| Formula | Symmetry | Case | Method | E_vac − E_VBM [eV] |
|---|---|---|---|---|
| LuFeO3(001) surface | Pnma, orthorhombic | from the bulk band edges | ML-DFT-HSE06 | 6.2 |
| Sr3Al2Zn3P2S6 | P-1 | (001) surface, from the bulk band edges | ML-DFT-HSE06 | 5.5 |
| Ba2TaSbO6(21-31) surface | R-3, rhombohedral | from the bulk band edges | ML-DFT-HSE06 | 4.1 |
| Ba3V6Zn2Co4O24(01-12) surface | R-3, rhombohedral | from the bulk band edges | ML-DFT-HSE06 | 6.9 |
| AgCrHfS4(110) surface | Cm, monoclinic | from the bulk band edges | ML-r2SCAN+rVV10 | 5.8 |
| BaAgScS3(011) surface | Pnma, orthorhombic | from the bulk band edges | ML-DFT-HSE06 | 5.3 |
| Na2ZrSiO5 | P21/c | (012) surface, from the bulk band edges | ML-DFT-r2SCAN | 6.3 |
| Ac2SiO4Te(110) surface | Pbcm, orthorhombic | from the bulk band edges | ML-DFT-HSE06 | 5.2 |